Surrogate-model predictions

[ML-predicted r2SCAN+rVV10] P63/mcm Nb5N6(10-12) on P63/mmc Ti3Al(0001): work of separation = 4.03 J/m²
[ML-predicted r2SCAN+rVV10] Cu3Au(111)/Nb2C(01−12) interface (remark: this method has passed no lab check, and failed one on pairs that react): work of separation = 3.14 J/m²